Estimated by a model fitted to DFT

formula	functional	remark	ideal work of separation [J m-2]
Tc (10-11)/BaS3 (101) stack	ML-r²SCAN+rVV10	this method failed a lab check: work of separation	3.2
P21/c MoO2(10-1) on Fd-3m LaPt2(111)	ML-r²SCAN+rVV10	-	3
LiAlGe (110)/SrS2 (112) stack	ML-r²SCAN+rVV10	-	1.1
trigonal La2O3 (01-11)/BeTe (111)A stack	ML-r²SCAN+rVV10	-	1.2
Tc (10-10)/ScTe (10-13) stack	ML-r²SCAN+rVV10	-	3
YB4 (001)/Sr (10-10) stack	ML-r²SCAN+rVV10	-	3.4
SrMg2N2 (0001)/SrSe (100) stack	ML-r²SCAN+rVV10	-	0.6
Nb5Te4 (110)/Sn (100) stack	ML-r²SCAN+rVV10	-	0.7